Learned estimates of DFT results (not first-principles results):

Within ML-r²SCAN, Fe₃Ir/Al₂O₃, with 4.5 O/nm² at the interface (remark: a learned potential made the glass; this method failed a lab check) is found to have an effective work function of 5.29 eV.
Within ML-HSE, Ca₃Cu₄TeO₈ [R3̄m, rhombohedral] is found to have a predicted band gap of 1.37 eV.
the Ba₂₃Hg₁₁Au₂O₃₆ (001) surface [Pm, monoclinic] was studied in ML-r²SCAN, where its surface energy equals 0.50 J/m².
ZnO(0001) covered by VZn₃ was studied in ML-r2SCAN with HSE06 band edges (remark: this method failed a lab check), where its electron barrier equals -0.32 eV.
a film of orthorhombic Pd₃B(010) on orthorhombic Ge₂ON₂(110) was studied in ML-r2SCAN+rVV10 (remark: this method failed a lab check), where its work of separation equals 2.11 J/m².
Within ML-r2SCAN+rVV10 with HSE06 band edges, a film of rock-salt LiF(100) on monoclinic V₂O₅(001) is found to have a valence offset (film less substrate) of 0.27 eV.
Within ML-r2SCAN+rVV10, monolayer GaTe on Mg(10-10) is found to have a unrelaxed work of separation of 0.32 J/m².
Within ML-r²SCAN, amorphous Sn₅₄Se₄₆ (remark: a learned potential made the glass) is found to have a static dielectric constant of 31.8.